Calculated results with some random noise added

silicon, nearest-neighbor pair of an iron atom at an interstitial site and a gold atom occupying a silicon site by approximate HSE06 => energy of the +1/0 transition below the conduction band bottom 0.62 eV